Q: What does ML-HSE06 give for CsTaW4I2O14 (Cm)?
A: The predicted band-gap energy is 1.8 eV.

Task: estimate the ML-HSE06 result for aluminum fluoride (AlF3) (Cmcm).
Answer: predicted band-gap energy 10.2 eV

Task: estimate the ML-PBE0 result for Rb5Sr2Ta2O8F3 (R-3m).
Answer: predicted band-gap energy 6.0 eV

Q: What does ML-HSE06 give for NaCa2ReO6 (sodium calcium rhenium oxide) (P21/c)?
A: The predicted band-gap energy is 3.7 eV.

Q: What does ML-HSEsol give for Sr12Ca2ZrAs8Te4 (P2)?
A: The predicted band-gap energy is 1.7 eV.

Task: estimate the ML-HSE06+D3 result for SnCrO5 (tin chromium oxide) (P-1).
Answer: predicted band-gap energy 3.0 eV

Task: estimate the ML-HSE06 result for AgGaMo2O8 (silver gallium molybdenum oxide) (P-1).
Answer: predicted band-gap energy 3.6 eV

Q: What does ML-DD-r2SCANH with spin-orbit coupling give for ZnSnO3 (R3c)?
A: The predicted band-gap energy is 4.1 eV.